Machine-learning estimates, not calculations

Calculations on Pbcn Mo2C(101) on I41/amd TbVO4(100) with ML-estimated r²SCAN+rVV10 (remark: this method failed a lab check: work of separation) yield a W_sep of 1.84 J m⁻².

With ML-estimated r²SCAN+rVV10, we obtain for Nb5B6(010) (Cmmm) on an Ir3Si(001) (I4/mcm) substrate a W_sep of 5.53 J m⁻².

With ML-estimated r²SCAN+rVV10, we obtain for P6/mmm LaGa2(10-12) on P63/mmc Ru2B3(10-10) a W_sep of 2.64 J m⁻².

Calculations on DyH2(110) (Fm-3m) on a CaCN2(01-12) (R-3m) substrate with ML-estimated r²SCAN+rVV10 (remark: this method failed a lab check: work of separation) yield a W_sep of 0.93 J m⁻².

Calculations on NbB2(10-11) (P6/mmm) on a Ni3Sn4(100) (C2/m) substrate with ML-estimated r²SCAN+rVV10 yield a W_sep of 2.72 J m⁻².

With ML-estimated r²SCAN+rVV10, we obtain for Cmcm TiSi2(021) on Pm-3n V3Sb(110) a W_sep of 4.95 J m⁻².

Calculations on Cs2HgO2(110) (I4/mmm) on a Sr2ZnN2(001) (I4/mmm) substrate with ML-estimated r²SCAN+rVV10 yield a W_sep of 0.56 J m⁻².

With ML-estimated r²SCAN+rVV10, we obtain for SiTe2(0001) (P-3m1) on a MgAu(110) (Pm-3m) substrate a W_sep of 0.98 J m⁻².

Calculations on P-3m1 Ta2C(01-11) on P63/mmc Nb2AlC(0001) with ML-estimated r²SCAN+rVV10 yield a W_sep of 5.15 J m⁻².

Calculations on Pm-3m LaZn(100) on Pbcn V2C(110) with ML-estimated r²SCAN+rVV10 yield a W_sep of 3.57 J m⁻².

Calculations on In(110) (I4/mmm) on a K(110) (Im-3m) substrate with ML-estimated r²SCAN+rVV10 yield a W_sep of 0.85 J m⁻².

With ML-estimated r²SCAN+rVV10, we obtain for Na2HgO2(001) (I4/mmm) on a GdTaO4(001) (P2/c) substrate a W_sep of 0.64 J m⁻².

Calculations on Pd2Si(10-10) (P-62m) on a K2Se3(010) (Cmc2_1) substrate with ML-estimated r²SCAN+rVV10 (remark: this method failed a lab check: work of separation) yield a W_sep of 1.56 J m⁻².

With ML-estimated r²SCAN+rVV10, we obtain for PrOCl(001) (P4/nmm) on a LaSF(001) (P4/nmm) substrate a W_sep of 0.89 J m⁻².

Calculations on InAs(100) (F-43m) on a Sr3Ti2O7(001) (I4/mmm) substrate with ML-estimated r²SCAN+rVV10 yield a W_sep of 0.64 J m⁻².

With ML-estimated r²SCAN+rVV10, we obtain for Ho(10-10) (P6_3/mmc) on a TaB(111) (Cmcm) substrate a W_sep of 3.66 J m⁻².

With ML-estimated r²SCAN+rVV10, we obtain for Nb(110) on CoSi(001) (FeSi structure) (remark: this method has passed no lab check, and failed one on pairs that react) a W_sep of 4.34 J m⁻².

With ML-estimated r²SCAN+rVV10, we obtain for Pnma TiSi(001) on P-3m1 Sb2Te(0001) a W_sep of 1.01 J m⁻².

With ML-estimated r²SCAN+rVV10, we obtain for V3Ge(100) (Pm-3n) on a V(100) (Im-3m) substrate a W_sep of 4.54 J m⁻².

With ML-estimated r²SCAN+rVV10, we obtain for Cr2AlC(0001) (P6_3/mmc) on a ZrTe3(001) (P2_1/m) substrate a W_sep of 1.92 J m⁻².

Calculations on CoPt(101) (P4/mmm) on a HoHg(111) (Pm-3m) substrate with ML-estimated r²SCAN+rVV10 yield a W_sep of 3.33 J m⁻².

With ML-estimated r²SCAN+rVV10, we obtain for Cmcm SnSe(010) on P63/mmc CaIn2P2(10-10) a W_sep of 0.52 J m⁻².

With ML-estimated r²SCAN+rVV10, we obtain for Pt2B(10-10) (P6_3/mmc) on a BaNbO3(111) (Pm-3m) substrate a W_sep of 3.53 J m⁻².

Calculations on Ca(111)/B-terminated ScB2(11−21) with ML-estimated r²SCAN+rVV10 (remark: this method has passed no lab check, and failed one on pairs that react) yield a W_sep of 2.64 J m⁻².

Calculations on Ag(111) (Fm-3m) on a Nb3Ge(110) (Pm-3n) substrate with ML-estimated r²SCAN+rVV10 yield a W_sep of 2.67 J m⁻².

Calculations on ZrIr3(111) (Pm-3m) on a ZrRh3(110) (Pm-3m) substrate with ML-estimated r²SCAN+rVV10 yield a W_sep of 4.4 J m⁻².

With ML-estimated r²SCAN+rVV10, we obtain for FePd(101) (P4/mmm) on a BN(0001) (P6_3/mmc) substrate (remark: this method failed a lab check: work of separation) a W_sep of 0.4 J m⁻².

With ML-estimated r²SCAN+rVV10, we obtain for P6/mmm TaB2(0001) on Pa-3 PdAs2(111) a W_sep of 4.06 J m⁻².

Calculations on P4/mmm CuAu(110) on P21/c TaON(11-1) with ML-estimated r²SCAN+rVV10 (remark: this method failed a lab check: work of separation) yield a W_sep of 1.24 J m⁻².

With ML-estimated r²SCAN+rVV10, we obtain for Ru(0001)/LiF(110) (remark: this method failed a lab check: a work of adhesion's change between two substrates) a W_sep of 0.68 J m⁻².

With ML-estimated r²SCAN+rVV10, we obtain for Sn(110) (I4_1/amd) on a Na2PtO2(001) (Immm) substrate (remark: this method failed a lab check: work of separation) a W_sep of 0.48 J m⁻².

Calculations on Ca(001) on VC(110) (rock salt structure) with ML-estimated r²SCAN+rVV10 (remark: this method has passed no lab check, and failed one on pairs that react) yield a W_sep of 2.94 J m⁻².